These calculated values have been blurred a little, so none is exact

[approximate HSE06] monoclinic zirconia (space group P21/c), nitrogen–hydrogen complex (N_O–H_i): transition level below conduction band (+2/0) = 3.78 eV
[approximate HSE06] zinc-blende InP (space group F-43m), C on P's site next to Cd on In's site (remark: C_P–Cd_In can rearrange into a lower defect): transition level below conduction band (-1/-2) = 1.41 eV
[approximate HSE06] ferroelectric orthorhombic hafnium oxide, carbon–nitrogen complex (C_O–N_O) (remark: C_O–N_O(+5) may not be converged): transition level below conduction band (+5/+3) = 4.03 eV